Interstitial H in Fe₃Al₂Si₃ (No. 2) was studied in ML-r2SCAN with HSE06 band edges (remark: further charges may be stable), where its transition level above valence band (+1/0) equals 0.69 eV. Cr replacing Hf in HfS₂ (No. 194) was studied in ML-r2SCAN+rVV10 with HSE06 band edges (remark: further charges may be stable), where its transition level above valence band (+1/0) equals 0.23 eV. K on the Ge site in K₂GeSeS₂ (No. 12) was studied in ML-DD-RSH-CAM (remark: further charges may be stable), where its transition level above valence band (+1/0) equals 1.58 eV. Ag on the Ni site in AgNiVO₄ (No. 62) was studied in ML-r2SCAN with HSE06 band edges (remark: further charges may be stable), where its transition level above valence band (+1/0) equals 0.64 eV. Within ML-r2SCAN+rVV10 with HSE06 band edges, Se on the Zn site in BeZnSe₂ (No. 122) (remark: further charges may be stable) is found to have a transition level above valence band (+1/0) of 0.74 eV. A vacancy on the F sublattice in MgF₂ (No. 225) was studied in ML-PBE0 (remark: further charges may be stable), where its transition level above valence band (+1/0) equals 8.23 eV. Sb on the W site in WSbO₅ (No. 1) was studied in ML-DFT-HSE06 (remark: further charges may be stable), where its transition level above valence band (+1/0) equals 0.81 eV. Hg replacing In in Sr₃InRhO₆ (No. 167) was studied in ML-r2SCAN with HSE06 band edges (remark: further charges may be stable), where its transition level above valence band (+1/0) equals 0.56 eV. Within ML-r2SCAN with HSE06 band edges, Cl replacing O in KS₂O₃ (No. 9) (remark: further charges may be stable) is found to have a transition level above valence band (+1/0) of 2.05 eV. Within ML-r2SCAN with HSE06 band edges, La replacing Ca in Ca₂N₂At (No. 15) (remark: further charges may be stable) is found to have a transition level above valence band (+1/0) of 1.15 eV. A C interstitial in CaB₂C₄ (No. 43) was studied in ML-DFT-HSE06 (remark: further charges may be stable), where its transition level above valence band (+1/0) equals 0.43 eV. Co replacing Cu in CuAuIn₂S₄ (No. 42) was studied in ML-r2SCAN with HSE06 band edges (remark: further charges may be stable), where its transition level above valence band (+1/0) equals 1.31 eV. Within ML-r2SCAN with HSE06 band edges, a vacancy on the W sublattice in As₂(WO₃)₂(WO₄) (No. 15) (remark: further charges may be stable) is found to have a transition level above valence band (+1/0) of 0.47 eV. Sr on the vanadium site in SrV₂O₆ (No. 12) was studied in ML-DFT-HSE06 (remark: further charges may be stable), where its transition level above valence band (+1/0) equals 1.62 eV. Within ML-DFT-HSE06, Eu replacing Zn in Ca₃ZnO₄ (No. 65) (remark: further charges may be stable) is found to have a transition level above valence band (+1/0) of 2.94 eV. Within ML-r2SCAN with HSE06 band edges, Te replacing Sb in Sr₂YSbO₆ (No. 14) (remark: further charges may be stable) is found to have a transition level above valence band (+1/0) of 4.20 eV.